Approximate values from a learned model for possibly hypothetical materials (not first-principles results).

With ML-DFT (r2SCAN), we obtain for the (120) surface of Pt2Zn3 in Fdd2 a work function of 4.69 eV. With ML-DFT (r2SCAN), we obtain for the (211) facet of Eu16In6Ga2SO3 in #202 a work function of 2.74 eV. With ML-r²SCAN+rVV10, we obtain for the (10-10) facet of Ti4SnO3 in #194 a work function of 3.35 eV. With ML-DFT (r2SCAN), we obtain for the (411) surface of Tm5Ni2Bi in I4/mcm a work function of 3.23 eV.